# Predictions of a model fitted to DFT for known or invented materials

Calculations on RbRhTlPd3 (P3m1) with ML-r2SCAN+rVV10 yield a density of 9.03 g/cm³.

Calculations on cubic GdNiSb with ML-HSE06 yield a reflectance below the gap of 0.357.